# A fitted model's guesses for possibly hypothetical materials (not simulated directly)

When the (101) face of tetragonal La5MgTe8 (I-4, #82) is calculated with ML-DFT-r2SCAN, the surface energy γ is 0.48 J m-2.

We ran ML-DFT-r2SCAN on the (100) face of tetragonal Cu4LaP2 (P4_2/mnm, #136) and found that its surface energy γ is 1.26 J m-2.

We ran ML-DFT-r2SCAN on the (0001) face of trigonal CdFKO6Y2Zn2 (P-31c, #163) and found that its surface energy γ is 0.30 J m-2.

When the (11-1) surface of Ge3WN4 (P1) is calculated with ML-DFT-r2SCAN, the surface energy γ is 0.77 J m-2.